{"formula": "Mg3TiGeB", "sg": "I4/mmm, No. 139", "xc": "ML-r2SCAN", "ratio of absorption cross-section to particle volume for a small sphere suspended in water at wavelengths of 700 to 1350 nm [μm²/μm³]": 4.59}